At the ML-r2SCAN level, MgCr₃Te₆ [P-31m] shows a shear modulus of 22 GPa. According to ML-r2SCAN with HSE06's shift, a-La₁₇.₉Zr₁₄.₅In₁₀.₂O₂₉.₈N₂₇.₅ (remark: a learned potential made the glass; this method failed a lab check) has an estimated Tauc gap of 2.8 eV. According to ML-r2SCAN+rVV10, C₄H₁₄O₈P₂Zn [C2/c] has a hole mass of 11 m_e. According to ML-r2SCAN, Cs₆GePdAuS₈ [P-1] has a hole mass of 11 m_e. At the ML-HSE06 level, a CrWO₂Cl₄(1 3 1) slab [C2/m] (from the bulk band edges) shows an ionization potential of 6.8 eV. At the ML-PBEsol level, the (103) surface of KAg4Te2S [P4/mmm] shows a work function of 4.7 eV. According to ML-r2SCAN+rVV10, the (101) surface of Ni7RhPt2 [P-1] has a surface energy of 2.4 J/m². According to ML-r2SCAN+rVV10 with HSE06 band edges, a film of tetragonal Cu₂HgSiTe₄(001) on cubic Xe(100) has a valence offset (film less substrate) of 3.4 eV. At the ML-r2SCAN with HSE06 band edges level, Ta on Cd's site in MgCdSi2P4 [I-4] (in the growth that favours it most) (remark: further charges may be stable) shows a formation energy with Fermi level in mid gap of 2.1 eV. According to ML-HSE06, a Sr₃LiInB₂S₈(1 0 -1) slab [C2/m] (from the bulk band edges) has an ionization potential of 5.8 eV. According to ML-HSE06 on a learned potential's paths, migration of the selenium interstitial in Y₄Se₃ [Pnnm] (path: the easiest) has a migration barrier of 1.3 eV. At the ML-r2SCAN level, La₂As₂Se₆ [Amm2] (at 300 K) shows an isotopically pure lattice thermal conductivity of 0.9 W/(m K). According to ML-r2SCAN+rVV10, a C₂H₃AgS₃(1 0 0) slab [P2₁/c] has a surface energy of 0.2 J/m². According to ML-r2SCAN, Pu₅Si₃ [I-4m2] has a resistivity at 300 K of 160 μΩ cm. At the ML-r2SCAN+rVV10 level, a-Si₃₆Ca₂.₃O₃₆.₄N₂₅.₃ (remark: a learned potential made the glass) shows a formation energy of -2.1 eV/atom. At the ML-r2SCAN+rVV10 with HSE06 band edges level, Cd(0001)/single-layer HfS₂ (remark: this method failed a lab check) shows an electron barrier of 0.2 eV. At the ML-r2SCAN level, a Tc₃Si(2 0 1) slab [P4/mmm] shows a work function of 4.7 eV. At the ML-PBEsol with spin–orbit coupling level, Y₃HfIn₃NiPo₂Pt₂ [P-62m] shows a resistivity at 300 K of 60 μΩ cm. According to ML-RPBE, a PtAsGe(1 0 0) slab [P2₁3] has an adsorption energy of F by RPBE of -0.1 eV. At the ML-r2SCAN level, a MnIrGe₂(2 0 1) slab [C2/m] shows a surface energy of 1.2 J/m². According to ML-r2SCAN, Ba2AgAtO6 [R-3] has a plasma frequency of 1.1 eV. At the ML-r2SCAN+rVV10 level, a Ba₅La₃Th₂Ag₃Te₉S₆(1 0 -1) slab [P1] (from the bulk band edges) shows an ionization potential of 4.8 eV. According to ML-r2SCAN, a-SiO₂/(Dy,Lu)Ox/a-HfO₂ (Dy:Lu = 75:25 in the interlayer) (remark: a learned potential made the glass; this method failed a lab check; the HfO2 is largely crystalline) has a threshold shift of -0.35 V. At the ML-r2SCAN level, RaMnOSe [Cmc2₁] shows an energy of formation of -2.1 eV per atom. At the ML model of a dielectric-dependent hybrid with spin–orbit coupling level, the β-Ga₁.₅In₀.₅O₃–β-Ga₂O₃ heterointerface, coherently strained to (010)-oriented β-AlIn₀.₅Ga₀.₅O₃ (remark: this method failed a lab check) shows an electron barrier from the first layer into the second of 0.4 eV. At the ML-r2SCAN+rVV10 level, Ir(111) on W2C(101) (ζ-Fe2N structure) (remark: this method failed a lab check) shows a work of separation of 4.6 J/m². At the ML-r2SCAN+rVV10 with HSE06 band edges level, Ni(001) deposited on Nb₂O₅(100) shows an electron barrier of 0.6 eV. According to ML-r2SCAN, Cr3Ti on amorphous ZrO2 (remark: a learned potential made the glass) has a unrelaxed work of separation of 3.7 J/m². According to ML-HSE06, a-Si₂₁.₁Sc₁₈O₄₄.₅N₁₆.₅ (remark: a learned potential made the glass) has an estimated gap with tail states of 4.3 eV. At the ML-r2SCAN level, Cu as a dilute alloying solute in body-centered tetragonal In shows a heat of solution from its element of 0.8 eV. At the ML-r2SCAN level, Y₃GeIr₄ [P4/mmm] shows an estimated band gap of 0.0 eV. According to ML-HSE06, Zn₄Ga₂O₇ [R3] has an estimated band gap of 3.1 eV.